Surrogate-model predictions

Formula, Functional, Remark, Work of separation W_sep [J m⁻²]
Fm-3m Rh2P(111) on Fm-3m RbCl(100), estimated r²SCAN+rVV10, this method failed a lab check: work of separation, 0.47
Fm-3m Au(110) on Cmcm LaRh(010), estimated r²SCAN+rVV10, -, 2.86